According to ML-r2SCAN+rVV10 with HSE06 band edges, Fm-3m MgO(100) on R-3m CuFeO2(01-12) has a valence offset (film less substrate) of -2.10 eV.

At the ML-r2SCAN+rVV10 with HSE06 band edges level, Fm-3m CaF2(111) on P-4m2 AlInAs2(001) [zincblende (100)] shows a valence offset (film less substrate) of -5.67 eV.

At the ML-r2SCAN+rVV10 with HSE06 band edges level, R-3m YOF(0001) on Pnma La2TiO5(001) shows a valence offset (film less substrate) of -0.48 eV.

At the ML-r2SCAN+rVV10 with HSE06 band edges level, orthorhombic MgB$_7$(011)/tetragonal ZrSiO$_4$(100) shows a valence offset (film less substrate) of 3.72 eV.

At the ML-r2SCAN+rVV10 with HSE06 band edges level, monoclinic Al$_2$Ge$_2$O$_7$(110)/monoclinic V$_2$O$_5$(001) shows a valence offset (film less substrate) of 1.23 eV.

At the ML-r2SCAN+rVV10 with HSE06 band edges level, tetragonal CuGaS$_2$(110)/cubic CaF$_2$(110) shows a valence offset (film less substrate) of 5.02 eV.

According to ML-r2SCAN+rVV10 with HSE06 band edges, orthorhombic Sr$_2$Ta$_2$O$_7$(010)/rhombohedral Bi$_2$Te$_3$(0001) has a valence offset (film less substrate) of -2.04 eV.

According to ML-r2SCAN+rVV10 with HSE06 band edges, tetragonal LuPO$_4$(100)/orthorhombic Mg$_2$PN$_3$(100) has a valence offset (film less substrate) of -3.39 eV.